Estimates, from a fitted model

Table. ML-estimated bandgap [electronvolts].
Zr0.06Ti0.94S3 is 1.06
Li2Al2GeS6 (Cc) is 3.81
Cs2AgBi0.2Sb0.8Br6 is 2.14
Ag2Al2Te2.5S0.5Se is 2.25
MgDyAgTe3 (Cmcm) is 1.41
Ti0.98Mn0.02Sn2O4 (P4_2/mbc) is 1.40
NdHoO3 is 5.35
Cu2ZnGe0.19Sn0.81Se4 is 1.05